{"formula": "AlHSiSr", "sg": "P3m1", "xc": "ML-DFT (r2SCAN)", "electron Frohlich coupling": 0.44}
{"formula": "LiHC₂O₂", "sg": "P1̄", "xc": "ML-DFT (r2SCAN)", "electron Frohlich coupling": 6.0}